Neural-network predictions for possibly hypothetical materials (not first-principles results)

When SmCu2Ga2 (P4/nmm) is calculated with ML-r2SCAN meta-GGA, the electronic density of states N(EF) with SO coupling is 0.465 per eV per atom.

We ran ML-r2SCAN meta-GGA on tetragonal MgZnGe2As4 (I-4) and found that its electron effective mass in the ab plane is 0.085 m₀.

When orthorhombic Nb2Ir3Ni3 (Pmmm) is calculated with ML-r2SCAN meta-GGA, the imaginary part of the interband dielectric function at 2 eV is 46.0.

We ran ML-r2SCAN meta-GGA on tetragonal BaLaYGa4O10 (I4/mmm) and found that its density ρ is 6.32 g/cm^3.

We ran ML-r2SCAN meta-GGA on Mn2PdGe2 (C2/m) and found that its lowest-energy plasmon is 16.7 eV.

When orthorhombic C7H11BiN10O6 (I212121) is calculated with ML-r2SCAN+rVV10 shifted to the HSE06 gap, the Abbe number (νd) is 22.7.

We ran ML-r2SCAN with HSE06 band edges on interstitial H in BaTe4O9 (C2/c) (in the growth that favours it most) (remark: further charges may be stable) and found that its formation energy at the VBM for charge state -1 is 3.96 eV.

When hexagonal BaGa12O19 (P63mc) is calculated with ML-HSE06 hybrid DFT, the density ρ is 6.27 g/cm^3.